Machine-learning estimates, not calculations

formula; symmetry; system; functional; result
4H-SiC; P63mc; Sc on Si's site next to interstitial Co; ML-estimated DFT-HSE06; binding energy (positive if they attract) (between neutral defects) 3.06 eV
Si-I; -; Pd–Ge defect pair (PdSi–GeSi); surrogate DFT-HSE06; binding energy (positive if they attract) (Fermi level at mid-gap) 0.1 eV
wurtzite GaN; P63mc; Al on Ga's site next to Na on Ga's site; ML-predicted DFT-HSE06; binding energy (positive if they attract) (Fermi level at the conduction band's bottom) 0.04 eV
cubic AsB; F-43m; Co–vacancy defect pair (Co(i)–Vac(B)); ML-predicted DFT-HSE06; binding energy (positive if they attract) (Fermi level at the valence band's top) 1.08 eV
Ge-I; -; N–W defect pair (N(i)–W(Ge)); ML-predicted DFT-HSE06; binding energy (positive if they attract) (Fermi level at the conduction band's bottom) 0.97 eV
cuprite Cu2O; -; Zr–Al defect pair (ZrCu–AlCu); estimated DFT-HSE06; binding energy (positive if they attract) (between neutral defects) -0.05 eV
zinc-blende AsGa; F-43m; Sc–Ga defect pair (ScGa–GaAs); surrogate DFT-HSE06; binding energy (positive if they attract) (Ga_As(0) + Sc_Ga(0) → Ga_As–Sc_Ga(0)) 0.32 eV
beta-Ga2O3; C2/m; In–C defect pair (InGa–CGa); estimated DFT-HSE06; binding energy (positive if they attract) (Fermi level at mid-gap) 0.21 eV
bixbyite In2O3; Ia-3; Li–Be defect pair (Li(i)–Be(In)); ML-DFT-HSE06; binding energy (positive if they attract) (Be_In(0) + Li_i(+1) → Be_In–Li_i(+1)) 0.57 eV
alpha-Al2O3; R-3c; Li–As defect pair (LiAl–AsO); ML-predicted DFT-HSE06; binding energy (positive if they attract) (As_O(+1) + Li_Al(-2) → As_O–Li_Al(-1)) 1.64 eV
c-BN; -; Na–vacancy defect pair (Na(i)–Vac(B)); surrogate DFT-HSE06; binding energy (positive if they attract) (v_B(-2) + Na_i(+1) → v_B–Na_i(-1)) 4.23 eV
HfO4Si; I4_1/amd; vacancy–Zr defect pair (VHf–ZrSi); ML-estimated DFT-HSE06; binding energy (positive if they attract) (Zr_Si(0) + v_Hf(+1) → Zr_Si–v_Hf(+1)) 1.39 eV